Task: estimate the ML-r²SCAN result for Sc2MgNi2 (space group Immm, no. 71).
Answer: plasma energy 4.07 eV

Task: estimate the ML-r²SCAN result for TmAlSi (space group Pmmm).
Answer: plasma energy 4.37 eV

Q: What does ML-r2SCAN+rVV10 give for Sn2TaSe6 (space group C2/m)?
A: The plasma energy is 2.27 eV.

Task: estimate the ML-r²SCAN result for Pt6Cu2Sn (space group P42/mnm).
Answer: plasma energy 4.09 eV

Q: What does ML-r²SCAN give for MgGa4Al (space group P6/mmm, no. 191)?
A: The plasma energy is 9.39 eV.

Q: What does ML-r²SCAN give for YCo2Ir4Ru (space group Cm)?
A: The plasma energy is 3.04 eV.

Q: What does ML-r²SCAN give for LiFe2Co2AgSe6 (space group P4/mmm, no. 123)?
A: The plasma energy is 1.15 eV.

Task: estimate the ML-r²SCAN result for Sr8CuAg2 (space group Cm, no. 8).
Answer: plasma energy 1.91 eV